{"compound": "Sn3Hg9Te2H18Se4", "space_group": "C2/m", "method": "ML-r²SCAN+SOC", "conduction spin splitting coefficient α [eV Å]": 0.0000}
{"compound": "H3I4Br2N12O3", "space_group": "P-1", "method": "ML-r²SCAN+SOC", "conduction spin splitting coefficient α [eV Å]": 0.0000}
{"compound": "C11H12Cl2N2OTa", "space_group": "P-1", "method": "ML-r²SCAN+SOC", "conduction spin splitting coefficient α [eV Å]": 0.0000}
{"compound": "LiNb6Cl19", "space_group": "Pmma", "method": "ML-r²SCAN+SOC", "conduction spin splitting coefficient α [eV Å]": 0.0000}
{"compound": "Cs2KYAs2", "space_group": "Ibam", "method": "ML-r²SCAN+SOC", "conduction spin splitting coefficient α [eV Å]": 0.0000}
{"compound": "CsTh2(AsO4)3", "space_group": "C2/c", "method": "ML-r²SCAN+SOC", "conduction spin splitting coefficient α [eV Å]": 0.0000}
{"compound": "C₄H₈ClN₅", "space_group": "P1̄", "method": "ML-r²SCAN+SOC", "conduction spin splitting coefficient α [eV Å]": 0.0000}
{"compound": "ordered SrTe₀.₅S₀.₅", "space_group": "R3̄m", "method": "ML-r²SCAN+SOC", "conduction spin splitting coefficient α [eV Å]": 0.0000}
{"compound": "SrAgInS₃", "space_group": "P2₁/m", "method": "ML-r²SCAN+SOC", "conduction spin splitting coefficient α [eV Å]": 0.0000}
{"compound": "Ta₄TlClO₁₀", "space_group": "P1̄", "method": "ML-r²SCAN+SOC", "conduction spin splitting coefficient α [eV Å]": 0.0000}
{"compound": "B₄H₄KN₃O₅", "space_group": "P2₁/c", "method": "ML-r²SCAN+SOC", "conduction spin splitting coefficient α [eV Å]": 0.0000}
{"compound": "C₁₂H₈F₂OCl", "space_group": "P1̄", "method": "ML-r²SCAN+SOC", "conduction spin splitting coefficient α [eV Å]": 0.0000}
{"compound": "B17H17Se2", "space_group": "P-1", "method": "ML-r²SCAN+SOC", "conduction spin splitting coefficient α [eV Å]": 0.0000}
{"compound": "LaY₃Sb₄O₁₂", "space_group": "P1̄", "method": "ML-r²SCAN+SOC", "conduction spin splitting coefficient α [eV Å]": 0.0000}
{"compound": "RbRaAuS₂", "space_group": "Pcca", "method": "ML-r²SCAN+SOC", "conduction spin splitting coefficient α [eV Å]": 0.0000}
{"compound": "BaPdO₃", "space_group": "R3̄", "method": "ML-r²SCAN+SOC", "conduction spin splitting coefficient α [eV Å]": 0.0000}